Surrogate-model predictions

{"compound": "monoclinic HfO2", "space_group": "P21/c", "system": "Cr-Y pair (Cr_i–Y_Hf)", "method": "ML-HSE06", "binding energy (positive if they attract) (Y_Hf(-1) + Cr_i(0) → Y_Hf–Cr_i(-1)) [eV]": 0.2}
{"compound": "alpha-Al2O3", "space_group": "R-3c", "system": "P on O's site next to interstitial Cr", "method": "surrogate HSE06", "binding energy (positive if they attract) (between neutral defects) [eV]": 3.09}
{"compound": "4H-SiC", "space_group": "P63mc", "system": "Ge on Si's site next to Sn on C's site", "method": "estimated HSE06", "binding energy (positive if they attract) (Ge_Si(0) + Sn_C(0) → Ge_Si–Sn_C(0)) [eV]": -0.18}
{"compound": "wurtzite GaN", "space_group": "P63mc", "system": "vacancy-Mg pair (V_N–Mg_Ga)", "method": "ML-HSE06", "binding energy (positive if they attract) (Mg_Ga(-1) + v_N(+3) → Mg_Ga–v_N(+2)) [eV]": 1.63}